{"formula": "Sr₂In₂O₅", "sg": "Ima2, No. 46", "case": "Li dopant on a Sr site (Li_Sr)", "xc": "ML-r2SCAN with HSE06 band edges", "remark": "further charges may be stable", "(0/-) defect level above the top of the valence band [eV]": 0.4}
{"formula": "GaCuAs₁₀Rh₄", "sg": "Fm-3, No. 202", "xc": "ML-r2SCAN+rVV10", "predicted energy band gap [eV]": 0.0}
{"formula": "InAs(110) on CaPtF₆(01-12)", "xc": "ML-r2SCAN+rVV10", "remark": "this method failed a lab check", "work of separation [J m⁻²]": 0.5}
{"formula": "ordered In₀.₇₅Ga₀.₂₅Sb", "sg": "I-42m, No. 121", "case": "(102) facet", "xc": "ML-r2SCAN+rVV10", "ionization potential [eV]": 4.7}